1. Ba2 Cs1 Np1 O5 (001) (Immm, #71): ML-r2SCAN meta-GGA surface energy γ 0.4 J m⁻²
2. Ta(110)/NaTaO3(001) (orthorhombic perovskite structure) interface: ML-r2SCAN+rVV10 (remark: this method failed a lab check) ideal work of separation (W_sep) 2.2 J m⁻²
3. F1 H1 Mg1 O1 (R-3m, #166), H-on-F antisite defect: ML-r2SCAN with HSE06 band edges (remark: further charges may be stable) (0/-) thermodynamic transition level above the valence band edge 5.9 eV
4. amorphous Ga92Ge8 oxide: ML-r2SCAN+rVV10 (remark: a learned potential made the glass) Young's modulus (Y) 114 GPa
5. Cs1 La1 O12 P4 (P-1, #2): ML-r2SCANh electronic dielectric constant 2.5
6. amorphous In40Al35Sn25 oxide: ML-r2SCAN meta-GGA (remark: a learned potential made the glass) static dielectric constant 13
7. TiB2(0001)/AgInS2(101) Schottky contact: ML-r2SCAN+rVV10 with HSE06 band edges (remark: this method failed a lab check) n-type barrier height 0.1 eV
8. amorphous Y38Al32Si30 oxide: an ML model of a learned potential ρ_mass 3.7 g/cm^3